formula & theory & interface energy [J/m²] \\
\hline
La5Si3 on AlGaN2(10-10) & ML-r2SCAN & 0.16 \\